Learned estimates of DFT results for real and hypothetical materials:

With ML-r2SCAN, we obtain for Ag$_{12}$Y$_2$CaBa (space group Pm$\bar{3}$, No. 200) a bulk modulus B of 68 GPa.

With ML-r2SCAN and r2SCAN+rVV10, we obtain for Sc$_2$Cr$_3$GeAu$_5$S$_{11}$ (space group R3m, No. 160) a total (electronic + ionic) dielectric constant of 12.7.

Calculations on AgZrHf$_2$ (space group P4/mmm, No. 123) with ML-r2SCAN yield a heat of formation of -0.02 eV per atom.

With ML-r2SCAN with HSE06 band edges, we obtain for the Hf$_2$Si/diamond(001) contact (remark: this method failed a lab check) an n-type Schottky barrier height of 3.93 eV.

With ML-HSE06, we obtain for Ni5GeTe2 (space group I4/mmm) an estimated E$_g$ of 0.00 eV.

With ML-r2SCAN+rVV10, we obtain for amorphous Hf$_{0.46}$Al$_{0.29}$Si$_{0.25}$O$_x$ (remark: a learned potential made the glass) a mass density of 6.04 g/cm^3.

With an ML model of a learned potential, we obtain for amorphous Si57Al33Ti10 oxynitride with 21% N a mass density of 2.68 g/cm^3.

Calculations on V$_2$CaK$_2$O$_7$ (space group P$\bar{1}$, No. 2) with ML-r2SCAN yield an effective mass (holes) of 10.7 m0.

Calculations on BaLaZn2Ge2 (space group P-3m1) with ML-r2SCAN yield a bare plasma frequency ω$_{pl}$ of 2.59 eV.

Calculations on cubic antiperovskite BiSr$_3$N with ML-r2SCAN+rVV10 yield a modulus of rigidity (G) of 40.4 GPa.

Calculations on a neutral vacancy on the Te sublattice in RuRh$_6$Te$_8$ (space group P$\bar{3}$m1, No. 164) (Te-rich regime) with ML-r2SCAN yield a formation enthalpy of 2.58 eV.

Calculations on Im-3m Fe(110) on Pnma NiGe(001) with ML-r2SCAN+rVV10 (remark: this method failed a lab check) yield an interfacial work of separation of 3.33 J/m².

With ML-r2SCAN+rVV10, we obtain for the M'-type GdTaO$_4$(010)/hexagonal CdSe(10$\bar{1}$0) interface (remark: this method failed a lab check) an interfacial work of separation of 0.44 J/m².

Calculations on the PdGa$_5$/SiGe(001) contact with ML-r2SCAN yield an interface energy per unit area of 0.58 J/m².

Calculations on a neutral vacancy on the Bi sublattice in Bi$_5$Se$_4$ (space group I4/m, No. 87) (Bi-rich regime) with ML-r2SCAN yield a formation enthalpy of -0.63 eV.

With ML-r2SCAN with HSE06 band edges, we obtain for Al vacancy in AgHg2AlSe4 (space group I-42m) (in the growth that favours it most) (remark: further charges may be stable) a formation energy with the Fermi level at midgap of 1.53 eV.

With ML-HSE06, we obtain for Cd$_2$CaSe$_2$S (space group P2$_1$, No. 4) an estimated E$_g$ of 2.65 eV.

With ML-r2SCAN+rVV10 with HSE06 band edges, we obtain for the Ta(110)–PbWO$_4$(101) interface an n-type Schottky barrier height of 1.28 eV.

With ML-r2SCAN, we obtain for CaSr$_8$Ba$_2$ (space group C2/m, No. 12) a modulus of rigidity (G) of 5.9 GPa.

Calculations on the Be(0001)–MoSi-terminated Mo$_3$Si(001) interface with ML-r2SCAN+rVV10 (remark: this method failed a lab check) yield an interfacial work of separation of 3.44 J/m².

Calculations on Co3Mn2Nb6O20 (space group P1) with ML-HSE06 yield an estimated E$_g$ of 2.85 eV.

With ML-r2SCAN, we obtain for the (111) surface of RbB$_6$ (rubidium hexaboride) (space group Pm$\bar{3}$m, No. 221) a γ$_{surf}$ of 1.30 J/m².

Calculations on the (011) surface of Pb2SnS4 (space group P21/c) with ML-r2SCAN+rVV10 yield an ionization potential of 5.48 eV.

Calculations on Os(CH$_3$)$_4$(CGa)Cl$_3$ (space group I4mm, No. 107) with ML-r2SCAN+rVV10 yield an effective mass (holes) of 11.3 m0.

With ML-r2SCAN, we obtain for AlNiMg (space group Cmcm, No. 63) a bare plasma frequency ω$_{pl}$ of 5.32 eV.

With an ML model of a learned potential, we obtain for amorphous Ga–Si–As–Te (8 at.% Ga, 12 at.% Si, 32 at.% As and 48 at.% Te) a mass density of 4.86 g/cm^3.

Calculations on the Ca_Ga + Ga_Ca antisite pair in CaGa$_5$Ti$_4$ (space group P4/m, No. 83) (charge: 0) with ML-r2SCAN yield an E$_f$ (close antisite pair) of 2.21 eV.

With ML-r2SCAN, we obtain for CuCaSrSi$_3$ (space group Fmmm, No. 69) a bare plasma frequency ω$_{pl}$ of 1.79 eV.

Calculations on Co at infinite dilution in In (indium) (space group I4/mmm, No. 139) with ML-r2SCAN yield a solution energy E$_{sol}$ (elemental solute reference) of 1.48 eV.

With ML-r2SCAN, we obtain for Ta at infinite dilution in Re (rhenium) (space group P6$_3$/mmc, No. 194) a solution energy E$_{sol}$ (elemental solute reference) of -0.34 eV.

Calculations on a hexagonal Ti$_2$AlC(0001) contact to cubic BAs(111)B, fit 2 with ML-r2SCAN+rVV10 with HSE06 band edges (remark: this method failed a lab check) yield an n-type Schottky barrier height of 1.01 eV.

Calculations on Ga$_2$MgGeP$_4$ (space group P2$_1$/m, No. 11) with ML-r2SCAN+rVV10 yield a bulk modulus B of 76 GPa.